# Learned estimates of DFT results for materials that may not exist

Within ML-r2SCAN, a (151) slab of V₅GeAu₂ in Fmmm is found to have a work function φ of 4.21 eV. non-crystalline 87.5SiO₂-4.2B₂O₃-8.3TiO₂ (mol%) was studied in ML-r2SCAN+rVV10 (remark: a learned potential made the glass), where its E-modulus equals 59 GPa. Within ML-r2SCAN+rVV10 with HSE06 band edges, a film of Ru(0001) on β-gallia-structured Ga₂O₃(100) is found to have a Schottky barrier Φ_n of 0.56 eV. Within ML-rev-vdW-DF2, Rb₂GeCl₆ in Fm3̄m is found to have an E_f of -1.57 eV per atom. non-crystalline 43Ga₂O₃-32.5Ta₂O₅-24.6BaO (mol%) was studied in ML-r2SCAN with HSE06's shift (remark: a learned potential made the glass; this method failed a lab check), where its predicted Tauc optical gap equals 4.90 eV. Within ML-HSE06, LiNbSe₂ in R3c is found to have a predicted energy gap of 1.12 eV. Within ML-r2SCAN with HSE06 band edges, the ZrW₂/β-Ga₂O₃(100) contact (remark: this method failed a lab check) is found to have a Schottky barrier Φ_n of 0.23 eV. Within ML-r2SCAN with HSE06 band edges, the Y₃Si₅/β-Ga₂O₃(100) contact (remark: this method failed a lab check) is found to have a Schottky barrier Φ_n of 0.05 eV.